PbMo2F8 (lead molybdenum fluoride) (No. 71) was studied in ML-r2SCAN+U, where its predicted band gap volume deformation potential equals -0.07 eV.

As3GaF6 (Fm-3m) was studied in ML-r2SCAN meta-GGA, where its predicted band gap volume deformation potential equals 1.53 eV.

YAgSe2 (yttrium silver selenide) (No. 164) was studied in ML-r2SCAN meta-GGA, where its predicted band gap volume deformation potential equals 3.01 eV.

RaFeCr2O8 (radium iron chromium oxide) (No. 12) was studied in ML-r2SCAN+U, where its predicted band gap volume deformation potential equals 1.02 eV.

Ca2SiS4 (No. 11) was studied in ML-r2SCAN meta-GGA, where its predicted band gap volume deformation potential equals 2.08 eV.

Within ML-r2SCAN meta-GGA, Lu2O(CO3)2 (No. 84) is found to have a predicted band gap volume deformation potential of 0.31 eV.

Within ML-r2SCAN+rVV10, TaIrSe4 (tantalum iridium selenide) (No. 31) is found to have a predicted band gap volume deformation potential of 1.38 eV.